Estimated by a model fitted to DFT

## TiC (100)/YNiSb (110) stack
estimated r²SCAN+rVV10 results
remark: this method failed a lab check: work of separation
ideal work of separation: 1.9 J m-2

## MoN (10-11)/BaCu2S2 (100) stack
estimated r²SCAN+rVV10 results
remark: this method failed a lab check: work of separation
ideal work of separation: 2.3 J m-2

## LaSF (001)/rhombohedral CuAlO2 (01-12) stack
estimated r²SCAN+rVV10 results
ideal work of separation: 0.6 J m-2

## P-3m1 Sc2C(0001) on Fm-3m Al(111)
estimated r²SCAN+rVV10 results
ideal work of separation: 2.7 J m-2

## Sn (110)/LaZn (110) stack
estimated r²SCAN+rVV10 results
ideal work of separation: 2.1 J m-2

## ThSe (100)/YPd3 (111) stack
estimated r²SCAN+rVV10 results
ideal work of separation: 2.1 J m-2

## Pt2Ge3 (001)/FePd (101) stack
estimated r²SCAN+rVV10 results
ideal work of separation: 2.6 J m-2

## P2/c InNbO4(110) on R-3 ZnTiO3(10-14)
estimated r²SCAN+rVV10 results
ideal work of separation: 1.7 J m-2

## Ag2ZnSnS4 (001)/K2O (111) stack
estimated r²SCAN+rVV10 results
ideal work of separation: 1 J m-2

## Li2O (111)/cubic CdSe (111)A stack
estimated r²SCAN+rVV10 results
ideal work of separation: 0.4 J m-2

## P213 FeSi(110) on I4/mmm Ba2ZrS4(101)
estimated r²SCAN+rVV10 results
ideal work of separation: 0.9 J m-2

## AlB2 (0001)/ScAlO3 (001) stack
estimated r²SCAN+rVV10 results
remark: this method failed a lab check: work of separation
ideal work of separation: 1.6 J m-2

## Ru7B3 (0001)/K (111) stack
estimated r²SCAN+rVV10 results
ideal work of separation: 1.6 J m-2

## C2/m Y2Si2O7(110) on F-43m NbRuSb(110)
estimated r²SCAN+rVV10 results
ideal work of separation: 1.3 J m-2

## hexagonal NbN (10-10)/Au (111) stack
estimated r²SCAN+rVV10 results
ideal work of separation: 1.4 J m-2

## I41/amd HfSiO4(100) on P-3m1 Mg3Sb2(0001)
estimated r²SCAN+rVV10 results
ideal work of separation: 0.8 J m-2

## ZrW2 (100)/Nb3Pt (100) stack
estimated r²SCAN+rVV10 results
ideal work of separation: 6 J m-2

## TaC (100)/ScRh3 (110) stack
estimated r²SCAN+rVV10 results
ideal work of separation: 3.4 J m-2

## Immm LiC(112) on Fm-3m Cs2PtCl6(110)
estimated r²SCAN+rVV10 results
ideal work of separation: 0.3 J m-2

## CoAl(110) on TiO2-ended BaTiO3(001) (cubic perovskite structure)
estimated r²SCAN+rVV10 results
remark: this method failed a lab check: a work of adhesion's change between two substrates
ideal work of separation: 1.8 J m-2

## Ni (111)/TlAlF4 (001) stack
estimated r²SCAN+rVV10 results
remark: this method failed a lab check: work of separation
ideal work of separation: 0.6 J m-2

## DyH2 (111)/Ir (111) stack
estimated r²SCAN+rVV10 results
ideal work of separation: 3.6 J m-2

## Al (111) on Pb-terminated tetragonal perovskite-type PbTiO3 (100)
estimated r²SCAN+rVV10 results
remark: this method failed a lab check: a work of adhesion's change between two substrates
ideal work of separation: 0.7 J m-2

## CsCuO (110)/HgCdO2 (010) stack
estimated r²SCAN+rVV10 results
ideal work of separation: 0.5 J m-2

## PbS (111)/Ag3PS4 (010) stack
estimated r²SCAN+rVV10 results
ideal work of separation: 0.3 J m-2